# Properties predicted by machine learning for possibly hypothetical materials (not simulated directly)

Compound; Space group; Case; Method; Remark; Result
ordered Zn2Si0.6Ge0.4Te4; P2_1; -; ML-DFT (r2SCAN); -; isotopically pure average lattice thermal conductivity at room temperature (r2SCAN, BTE) 2.49 W/(m·K)
K2SiCaSe4; C2/c; (001)-oriented surface; ML-r2SCAN+rVV10; -; IP 4.60 eV
CdCuAgSiSe4; I-4; As on the Se site (As_Se); ML-hybrid DFT (HSE06); further charges may be stable; (0/1−) acceptor level above the valence band 0.78 eV
MoCrN2; R3m; (01-15)-oriented surface; ML-DFT (r2SCAN); -; WF 3.96 eV
amorphous Mo13Ge14Ga73; -; -; ML-r2SCAN+rVV10; a learned potential made the glass; formation energy 0.11 eV atom⁻¹
Bi2Cd3O6; Pbam; (110)-oriented surface; ML-DFT (r2SCAN); -; IP 5.48 eV
Ag2ThF6; P-62m; -; ML-DFT (r2SCAN); -; average linear thermal expansion coefficient at room temperature 20.1 ×10⁻⁶ K⁻¹
AlInAs2(100) (P-4m2) [zincblende (110)] on top of CuGaS2(101) (I-42d); -; -; ML-r2SCAN+rVV10 with HSE06 band edges; -; VBO (AlInAs2 relative to CuGaS2) 0.35 eV
NiCsRb4Sb2; R-3m; -; ML-r2SCAN+rVV10; -; predicted band gap 0.26 eV
a-BNbHfSrOx (B:Nb:Hf:Sr = 40:35:18:7); -; -; ML-r2SCAN+rVV10; a learned potential made the glass; mass density 4.52 g/cm³
NbTa2B2; P4/mbm; (310)-oriented surface; ML-DFT (r2SCAN); -; WF 4.18 eV
LaZn2As2; P-3m1; -; ML-DFT (r2SCAN); -; bulk resistivity at room temperature 46.2 μΩ-cm
amorphous gallium aluminum yttrium oxide (Ga0.73Al0.2Y0.07O1.5); -; -; an ML model of a learned potential; -; mass density 4.12 g/cm³
ordered In0.25Al0.75P; P-43m; Ti on the Al site (Ti_Al); an ML model of the study of a defect (r2SCAN, against HSE06's band edges); further charges may be stable; defect formation energy for a midgap Fermi level, minimized over the allowed atomic chemical potentials 1.78 eV
YRhPdNi; Pmmm; -; ML-DFT (r2SCAN); -; enthalpy of formation -0.51 eV atom⁻¹
solid solution of gold in copper at a temperature of 700 K; -; -; ML-DFT (r2SCAN); -; ΔG_seg (bulk → GB) -0.32 eV
MgCl2(0001) (P-3m1) on top of WO3(001) (P4/nmm); -; -; ML-r2SCAN+rVV10 with HSE06 band edges; -; VBO (MgCl2 relative to WO3) -0.13 eV
RaS; Pm-3m; -; ML-DFT (PBEsol); -; shear modulus of elasticity 25.7 GPa
a-Ge–Sb–S (22 at.% Ge, 6 at.% Sb and 72 at.% S); -; -; ML-r2SCAN with HSE06's shift; "a learned potential made the glass; this method failed a lab check"; predicted Tauc gap 2.35 eV
K6Np3Si2Rh6S20; P212121; -; ML-hybrid DFT (HSE06); -; predicted band gap 1.71 eV
In0.1875Al0.3125Ga0.5As–InAs1−xSbx (x = 0.75) heterointerface, strained to In0.625Al0.375As (001); -; -; ML-HSE06+SOC; this method failed a lab check; VBO (In0.1875Al0.3125Ga0.5As relative to InAs0.25Sb0.75) -0.92 eV
CuNa2O2; P2_1/c; -; ML-DFT (r2SCAN); -; shear modulus of elasticity 31.5 GPa
InYLa2O6; P2_1/c; -; ML-hybrid DFT (HSE06); -; predicted band gap 5.78 eV
a-WNbBaOx (W:Nb:Ba = 50:43:7); -; -; ML-r2SCAN+rVV10; a learned potential made the glass; formation energy -2.51 eV atom⁻¹
BiMgSr2Sb; Cmc2_1; La on the Sr site (La_Sr); ML-hybrid DFT (HSE06); further charges may be stable; (1+/0) donor level above the valence band 1.19 eV
MnYGe; Pnma; (100)-oriented surface; ML-DFT (r2SCAN); -; surface energy 1.55 J m⁻²
AgCu3Ca2Sb4; P-4m2; -; ML-DFT (r2SCAN); -; bulk modulus 68 GPa
Cu2In2Sn; I4/mmm; (001) surface; ML-DFT (r2SCAN); -; surface energy 0.62 J m⁻²
RhCoLa2O6; P2_1/c; -; ML-r2SCAN+U; -; hole mass 2.67 mₑ
a-BaSiOx (Ba:Si = 57:43); -; -; ML-r2SCAN+rVV10; a learned potential made the glass; Young's modulus (Y) 49.8 GPa
Hf2Ag3GeSb3Ir3O20; P3m1; -; ML-hybrid DFT (HSE06); -; predicted band gap 0.00 eV
Cu5Ga5Mn4Ti; P-4m2; -; ML-DFT (PBEsol); -; bulk resistivity at room temperature 35.5 μΩ-cm